{"formula": "V3Ni5Sb5 (vanadium nickel antimonide)", "sg": "Cm", "xc": "ML-r2SCAN+rVV10", "bulk elastic modulus [GPa]": 119}